Task: estimate the ML-HSE result for Cl on S's site in PSF (P21/m) (remark: further charges may be stable).
Answer: transition level ε(0/-) measured from the VBM 2.50 eV

Q: What does ML-r²SCAN give for ordered MgTe₀.₂Se₀.₈ (I4̄, no. 82)?
A: The εs is 6.8.

Task: estimate the ML-r²SCAN+rVV10 result for amorphous Si47Fe42B11 oxide (remark: a learned potential made the glass).
Answer: formation energy per atom -2.62 eV/atom

Task: estimate the ML-r²SCAN+rVV10 result for melt-quenched amorphous ZnSiInOx (Zn:Si:In = 39:31:30) (remark: a learned potential made the glass).
Answer: density (d) 4.91 g/cm^3

Task: estimate the ML model of a dielectric-dependent hybrid + spin-orbit coupling result for the Ba₀.₅Pb₀.₅Hf₀.₂₅Ti₀.₇₅O₃/KTaO₃ interface (substrate: SrZr₀.₅Hf₀.₅O₃(001)) (remark: this method failed a lab check).
Answer: valence band discontinuity ΔEv (positive if higher in Ba₀.₅Pb₀.₅Hf₀.₂₅Ti₀.₇₅O₃) 0.47 eV

Task: estimate the ML-r²SCAN+rVV10 result for Ca₂DyTaO₆ (P2₁/c, no. 14).
Answer: εs 30.6

Task: estimate the ML-r²SCAN+rVV10 with HSE06 band edges result for Sr on Sc's site in ScPSe3S (P-1) (in the growth that favours it most) (remark: further charges may be stable).
Answer: ΔHf (EF = E_VBM + Eg/2) 1.25 eV

Q: What does ML-r²SCAN+rVV10 with HSE06 band edges give for a pyrochlore Ca₂Ta₂O₇(110)/monoclinic LuTaO₄(010) stack?
A: The valence band discontinuity ΔEv (positive if higher in Ca₂Ta₂O₇) is 2.14 eV.

Q: What does ML-r²SCAN on a learned potential's paths give for migration of the tellurium vacancy in ordered MgTe₀.₂S₀.₈ (I4/mmm, no. 139) (ion charge: 2, path: the easiest)?
A: The migration barrier is 1.56 eV.

Q: What does ML-r²SCAN+rVV10 give for Pnma NiGe(001) on R-3m MgCN2(11-20) (remark: this method failed a lab check)?
A: The ideal work of separation is 0.70 J/m2.

Q: What does ML-r²SCAN+rVV10 give for Sb₄Se₃O₃ (P1̄, no. 2)?
A: The formation energy is -0.84 eV/atom.

Task: estimate the ML-HSE06 + spin-orbit coupling result for the HgₓMg₁₋ₓTe (x = 0.625)/Hg₀.₃₁₂₅Cd₀.₆₂₅Mg₀.₀₆₂₅Te interface (substrate: InSb(110)) (remark: this method failed a lab check).
Answer: conduction band discontinuity ΔEc (positive if higher in Hg₀.₃₁₂₅Cd₀.₆₂₅Mg₀.₀₆₂₅Te) 0.10 eV

Task: estimate the ML-r²SCAN with HSE06's shift result for amorphous Al52Hf48 oxynitride with 19% N (remark: a learned potential made the glass; this method failed a lab check).
Answer: predicted optical gap E_opt from Tauc extrapolation 4.36 eV

Q: What does ML-r²SCAN with hybrid band edges give for a-Be₀.₆Hf₀.₄O₁.₄ on top of 4H-SiC (remark: a learned potential made the glass; this method failed a lab check)?
A: The electron injection barrier is 1.33 eV.

Task: estimate the ML-r²SCAN+U+rVV10 result for Mn₁₃Ge₂I₂₄ (P3̄, no. 147).
Answer: bulk modulus 20.1 GPa

Task: estimate the ML-HSE06 on a learned potential's paths result for migration of the fluorine vacancy in BeMn₂TeF₄ (P4̄, no. 81) (ion charge: -1, path: the easiest).
Answer: migration barrier 0.45 eV

Q: What does ML-HSE give for the (1 0 1) facet of AgCd₂AlTe₄ (I4̄2m, no. 121) (from the bulk band edges)?
A: The ionization potential (IP) is 5.70 eV.

Task: estimate the ML-r²SCAN with HSE06 band edges result for the point defect Ir_Ra in RaIr₄S₈ (C2/m, no. 12) (in the growth that favours it most) (remark: further charges may be stable).
Answer: ΔHf (EF = E_VBM + Eg/2) 2.71 eV

Q: What does ML-r²SCAN give for the (202̄1) facet of MgB₂O₄ (P6₃, no. 173)?
A: The γ_surf is 1.25 J/m2.

Task: estimate the ML-GGA-PBEsol result for the (0 4 1) facet of La₂SnS₅ (Pbam, no. 55).
Answer: E_vac − EF 4.74 eV

Task: estimate the ML-HSE06 + spin-orbit coupling result for the Al₀.₀₆₂₅Ga₀.₉₃₇₅As₀.₉₃₇₅Sb₀.₀₆₂₅/GaAs interface (substrate: GaAs(001)) (remark: this method failed a lab check).
Answer: conduction band discontinuity ΔEc (positive if higher in GaAs) 0.00 eV

Task: estimate the ML-r²SCAN+rVV10 result for melt-quenched amorphous tellurium silicon oxide (Si/(Te+Si) = 0.35) (remark: a learned potential made the glass).
Answer: formation energy per atom -1.71 eV/atom

Q: What does an ML model of the study of adsorption in HSE06 (starting from r²SCAN's structures) give for the (112̄1) facet of LaPtZn (P6̄2m, no. 189)?
A: The E_ads(S) from HSE06 is -2.40 eV.

Q: What does ML-r²SCAN+U give for MnInO(AsO4) (R3m)?
A: The shear modulus is 37.5 GPa.

Q: What does ML-HSE give for AgNbBr₆ (R3̄, no. 148)?
A: The clamped-ion dielectric permittivity ε(∞) is 6.31.

Task: estimate the ML-HSE result for SrTa4Se8 (C2/m).
Answer: predicted VBM–CBM gap 0.00 eV

Task: estimate the ML-r²SCAN result for CuMg4Ga9Si9O36 (P2).
Answer: electron band mass 0.45 m0

Q: What does ML-r²SCAN+rVV10 give for Ba₄NaLi₇Ge₄Se₁₆ (C2/c, no. 15)?
A: The bulk modulus is 32.4 GPa.

Q: What does ML-r²SCAN, quasi-harmonic to first order give for Sr2Cu3O5 (Cmmm)?
A: The r²SCAN orientation-averaged coefficient of linear thermal expansion at 300 K is 12.1 ppm/°C.

Task: estimate the ML-r²SCAN+rVV10 result for the (0 0 1) facet of TeSe₂ (C2/m, no. 12) (from the bulk band edges).
Answer: ionization potential (IP) 5.00 eV

Task: estimate the ML-r²SCAN result for melt-quenched amorphous InZnGeOx (In:Zn:Ge = 65:22:13) (remark: a learned potential made the glass).
Answer: static dielectric constant ε0 14.7

Task: estimate the ML-HSE06 + spin-orbit coupling result for the AlAs₁₋ₓSbₓ (x = 0.8125)/GaP₁₋ₓSbₓ (x = 0.9375) interface (substrate: InAs(110)) (remark: this method failed a lab check).
Answer: conduction band discontinuity ΔEc (positive if higher in GaP₀.₀₆₂₅Sb₀.₉₃₇₅) -0.41 eV